NaFeAlH6 [Imma] was studied in ML-DFT-HSE06, where its predicted band gap Eg equals 3.00 eV. La12MgAl3 [P4/mmm] was studied in ML-DFT-r2SCAN, where its incompressibility equals 34.1 GPa. Within ML-r2SCAN+rVV10 with HSE06 band edges, the Ta3N5 (011)–Ag (111) interface is found to have a Schottky barrier height for electrons of 0.03 eV. Within ML-DFT-r2SCAN, LiCd2ScF8 [Cmmm] is found to have a valence-band hole effective mass of 3.22 mₑ.